Estimates for ideal, clean interfaces

ML-predicted r2SCAN+rVV10 predicts that rhombohedral RbSmSe2(0001) with an orthorhombic dicobalt silicide (101) overlayer (remark: this method failed a lab check: work of separation) has a work per unit area to separate the interface into two free surfaces of 0.54 J m⁻².
ML-predicted r2SCAN+rVV10 predicts that tetragonal rubidium tetrafluoroaluminate (001) with a C40 niobium digermanide (10-10) overlayer (remark: this method failed a lab check: work of separation) has a work per unit area to separate the interface into two free surfaces of 0.19 J m⁻².
ML-predicted r2SCAN+rVV10 gives monoclinic protactinium oxytribromide (10-1) with a kagome CoSn(10-10) overlayer (remark: this method failed a lab check: work of separation) a work per unit area to separate the interface into two free surfaces of 0.66 J m⁻².
ML-predicted r2SCAN+rVV10 gives tin selenide (010) [Cmcm] with an α-Al(111) overlayer (remark: this method failed a lab check: work of separation) a work per unit area to separate the interface into two free surfaces of 0.65 J m⁻².
ML-predicted r2SCAN+rVV10 predicts that Pnma TlF3(010) on Pbam Ca2SnO4(010) has a work per unit area to separate the interface into two free surfaces of 1.56 J m⁻².
ML-predicted r2SCAN+rVV10 predicts that tetragonal barium orthostannate (001) with a cubic hafnium nitride (100) overlayer (remark: this method failed a lab check: work of separation) has a work per unit area to separate the interface into two free surfaces of 1.01 J m⁻².
ML-predicted r2SCAN+rVV10 gives a film of hafnium(0001) on dinickel silicide (210) (Co2Si type) (remark: this method has passed no lab check, and failed one on pairs that react) a reversible work per unit area to separate the interface into two free surfaces of 4.38 J m⁻².
ML-predicted r2SCAN+rVV10 gives tin selenide (010) [Cmcm] with a cubic iron(110) overlayer (remark: this method failed a lab check: work of separation) a work per unit area to separate the interface into two free surfaces of 1.65 J m⁻².
ML-predicted r2SCAN+rVV10 predicts that hexagonal aluminum diboride (10-11) with a tetragonal Nb3B2(111) overlayer has a work per unit area to separate the interface into two free surfaces of 4.1 J m⁻².
ML-predicted r2SCAN+rVV10 predicts that face-centered cubic silver(100) with a hexagonal YCu5(0001) overlayer has a work per unit area to separate the interface into two free surfaces of 2.54 J m⁻².
ML-predicted r2SCAN+rVV10 predicts that hexagonal Ti2InN(0001) with a rhombohedral HgIn(11-20) overlayer has a work per unit area to separate the interface into two free surfaces of 2.95 J m⁻².
ML-predicted r2SCAN+rVV10 predicts that cubic Ca3BiN(100) with a B2 YAg(110) overlayer (remark: this method failed a lab check: work of separation) has a work per unit area to separate the interface into two free surfaces of 1.5 J m⁻².
ML-predicted r2SCAN+rVV10 gives orthorhombic Ru2Si(100) with a hexagonal zirconium(10-10) overlayer a work per unit area to separate the interface into two free surfaces of 5.57 J m⁻².
ML-predicted r2SCAN+rVV10 predicts that hexagonal Ta2AlC(0001) with a fcc palladium(100) overlayer has a work per unit area to separate the interface into two free surfaces of 5.92 J m⁻².
ML-predicted r2SCAN+rVV10 gives R-3m Bi(0001) on Fm-3m Yb(111) a work per unit area to separate the interface into two free surfaces of 1.16 J m⁻².
ML-predicted r2SCAN+rVV10 gives tetragonal actinium oxybromide (001) with a fluorite-type dysprosium dihydride (111) overlayer (remark: this method failed a lab check: work of separation) a work per unit area to separate the interface into two free surfaces of 0.36 J m⁻².
ML-predicted r2SCAN+rVV10 gives orthorhombic antimony trisulfide (100) with a rhombohedral zinc metastannate (11-20) overlayer a work per unit area to separate the interface into two free surfaces of 0.48 J m⁻².
ML-predicted r2SCAN+rVV10 predicts that rhombohedral alumina(0001) with a wurtzite-derived Mg2PN3(100) overlayer has a work per unit area to separate the interface into two free surfaces of 1.94 J m⁻².
ML-predicted r2SCAN+rVV10 predicts that a film of CuZn(110) on pentatungsten trisilicide (101) (W5Si3 type) (remark: this method has passed no lab check, and failed one on pairs that react) has a reversible work per unit area to separate the interface into two free surfaces of 3.13 J m⁻².
ML-predicted r2SCAN+rVV10 gives Pnma Ca2SiO4(010) on Cc Cu2SiS3(010) a work per unit area to separate the interface into two free surfaces of 1.15 J m⁻².
ML-predicted r2SCAN+rVV10 gives P-43m Cu3NbSe4(100) on P42/nmc HfO2(001) a work per unit area to separate the interface into two free surfaces of 0.64 J m⁻².
ML-predicted r2SCAN+rVV10 gives rhombohedral gallium oxide (0001) with an orthorhombic Ca3VN3(010) overlayer a work per unit area to separate the interface into two free surfaces of 2.41 J m⁻².
ML-predicted r2SCAN+rVV10 gives tetragonal Zr2Ni(101) with a L12 NbIr3(110) overlayer a work per unit area to separate the interface into two free surfaces of 5.35 J m⁻².
ML-predicted r2SCAN+rVV10 gives tetragonal CsAuCl3(112) with a hexagonal niobium nitride (10-12) overlayer (remark: this method failed a lab check: work of separation) a work per unit area to separate the interface into two free surfaces of 2.67 J m⁻².
ML-predicted r2SCAN+rVV10 predicts that body-centered tetragonal indium(101) with a tetragonal Ta4N5(100) overlayer has a work per unit area to separate the interface into two free surfaces of 1.62 J m⁻².
ML-predicted r2SCAN+rVV10 predicts that cubic gallium arsenide (110) with a cubic PtSn2(111) overlayer (remark: this method failed a lab check: work of separation) has a work per unit area to separate the interface into two free surfaces of 0.71 J m⁻².
ML-predicted r2SCAN+rVV10 predicts that orthorhombic Y3Ge5(001) with a hexagonal ruthenium(10-10) overlayer has a work per unit area to separate the interface into two free surfaces of 4.03 J m⁻².
ML-predicted r2SCAN+rVV10 gives wurtz-kesterite Ag2ZnSiS4(010) with a bcc potassium(111) overlayer (remark: this method failed a lab check: work of separation) a work per unit area to separate the interface into two free surfaces of 0.76 J m⁻².
ML-predicted r2SCAN+rVV10 gives trigonal BaMg2Sb2(0001) with a tetragonal iron platinum (101) overlayer (remark: this method failed a lab check: work of separation) a work per unit area to separate the interface into two free surfaces of 1.89 J m⁻².
ML-predicted r2SCAN+rVV10 predicts that rhombohedral RbErS2(0001) with an AlB2-type yttrium disilicide (11-20) overlayer (remark: this method failed a lab check: work of separation) has a work per unit area to separate the interface into two free surfaces of 0.32 J m⁻².
ML-predicted r2SCAN+rVV10 predicts that cubic magnesium stannide (110) with a cubic potassium hexachlorostannate (110) overlayer has a work per unit area to separate the interface into two free surfaces of 1.12 J m⁻².
ML-predicted r2SCAN+rVV10 gives Pm-3m TaIr3(100) on Cmcm DyCl3(001) (remark: this method failed a lab check: work of separation) a work per unit area to separate the interface into two free surfaces of 0.96 J m⁻².